{"compound": "Nb2V2W", "space_group": "Cmcm", "method": "ML-r²SCAN", "ρ(300 K) [uOhm cm]": 34.6}
{"compound": "monoclinic Ag2MgGeS4", "space_group": "Pc, #7", "system": "H_i", "method": "ML-r²SCAN with HSE06 band edges", "remark": "further charges may be stable", "transition level ε(+1/0) measured from the VBM [eV]": 1.86}
{"compound": "Ag2MgSnTe4", "space_group": "I-42m", "method": "ML-GW (G0W0@r²SCAN)", "predicted E_g [eV]": 0.88}
{"compound": "tetragonal Y2Sc2Ge3S12", "space_group": "I-4, #82", "method": "ML-r²SCAN", "shear modulus [GPa]": 24.8}
{"compound": "LaY0.5Ga0.5O3–AgTaO3 heterointerface, pseudomorphic on Ba0.5Sr0.5Sn0.5Ge0.5O3(001)", "method": "an ML model of a dielectric-dependent hybrid + spin-orbit coupling", "remark": "this method failed a lab check", "ΔE_v (first layer relative to the second layer) [eV]": -0.65}
{"compound": "melt-quenched amorphous Cu8Si46C46 (at.%, density 2.359 g/cm³)", "method": "ML-r²SCAN", "remark": "a learned potential made the glass", "zero-frequency dielectric constant": 12.3}
{"compound": "rhombohedral BiGaTe3", "space_group": "R-3, #148", "method": "ML-HSE06", "predicted E_g [eV]": 0.77}
{"compound": "K2RbSc9Sn6P2O32", "space_group": "R3m", "method": "ML-r²SCAN", "r2SCAN-calculated ε_inf": 3.52}
{"compound": "rhombohedral La3YSi6Au4 (01-12) surface", "space_group": "R-3m, #166", "method": "ML-r²SCAN", "specific surface energy [J m⁻²]": 1.06}
{"compound": "trigonal MgMnPO6", "space_group": "P-31c, #163", "method": "ML-HSE06", "predicted E_g [eV]": 0.00}
{"compound": "monoclinic Mg3(PO4)2 (100) surface", "space_group": "P21/c, #14", "method": "ML-r²SCAN+U", "specific surface energy [J m⁻²]": 0.78}
{"compound": "melt-quenched amorphous Ge16As27Te57 (at.%)", "method": "ML-HSE06", "remark": "a learned potential made the glass", "predicted E_g (without band tails) [eV]": 1.35}
{"compound": "Mg4InPSe4", "space_group": "P63mc", "method": "ML-r²SCAN+rVV10", "bulk modulus [GPa]": 54}
{"compound": "triclinic Mg2In2SeS4", "space_group": "P1, #1", "system": "In_S", "method": "ML-HSE06", "remark": "further charges may be stable", "transition level ε(0/−1) measured from the VBM [eV]": 2.33}
{"compound": "Cs3Y3HfS8", "space_group": "P4/mbm", "method": "ML-r²SCANh", "ε(0)": 13.5}
{"compound": "monoclinic NbV2O6", "space_group": "P21/c, #14", "method": "ML-r²SCAN+U", "remark": "without LO-TO splitting", "highest-frequency Γ mode without LO–TO splitting [1/cm]": 797}
{"compound": "Ag(110) (Fm-3m) with a Co2AlSi2(0001) (P-3m1) overlayer", "method": "ML-r²SCAN+rVV10", "remark": "this method failed a lab check", "work of separation [J m⁻²]": 2.15}
{"compound": "amorphous Al44B26Si23Y7 oxide", "method": "ML-r²SCAN+rVV10", "remark": "a learned potential made the glass", "ΔE_f [eV atom⁻¹]": -3.02}
{"compound": "orthorhombic AgCuGaBS4 (110) surface", "space_group": "P2221, #17", "method": "ML-r²SCAN+rVV10", "VBM depth below vacuum [eV]": 5.62}
{"compound": "In(101) on YOF(0001) (rhombohedral oxyfluoride structure)", "method": "ML-r²SCAN+rVV10", "remark": "this method failed a lab check", "work of separation [J m⁻²]": 0.32}
{"compound": "orthorhombic Ba7Ti11BiSb14", "space_group": "Ibam, #72", "method": "ML-r²SCAN", "formation enthalpy [eV atom⁻¹]": -0.87}
{"compound": "RuIrSb5Te", "space_group": "C2/m", "system": "(101) surface", "method": "ML-r²SCAN", "work function φ [eV]": 4.71}
{"compound": "orthorhombic MgSiO3", "space_group": "Pnma, #62", "method": "ML-r²SCAN", "formation enthalpy [eV atom⁻¹]": -2.90}
{"compound": "orthorhombic ZrVWO6", "space_group": "Cmmm, #65", "method": "ML-r²SCAN", "shear modulus [GPa]": 97}
{"compound": "orthorhombic Sr3In5", "space_group": "Cmcm, #63", "method": "ML-r²SCAN", "shear modulus [GPa]": 25.6}
{"compound": "tetragonal CaHgTe2", "space_group": "P-421m, #113", "system": "neutral V_Hg, under mercury-rich conditions", "method": "ML-r²SCAN+rVV10", "E_f [eV]": 1.50}
{"compound": "trigonal LaTiSbO6", "space_group": "P312, #149", "method": "ML-r²SCAN", "valence-band hole effective mass [m_0]": 4.2}
{"compound": "trigonal NdPdCl", "space_group": "P-3m1, #164", "method": "ML-r²SCAN+rVV10", "remark": "4f levels left out", "predicted E_g [eV]": 0.27}
{"compound": "Mg2NiCo3", "space_group": "R-3m", "method": "ML-r²SCAN", "predicted E_g [eV]": 0.00}
{"compound": "orthorhombic NaSrSi", "space_group": "Cmcm, #63", "method": "ML-r²SCAN+rVV10", "bulk modulus [GPa]": 21.2}
{"compound": "ZnAl2CN4", "space_group": "Imma", "method": "ML-r²SCAN", "formation enthalpy [eV atom⁻¹]": -0.73}
{"compound": "Al3Lu on amorphous HfO2", "method": "ML-r²SCAN", "remark": "a learned potential made the glass; this method failed a lab check", "gate electrode EWF [eV]": 3.45}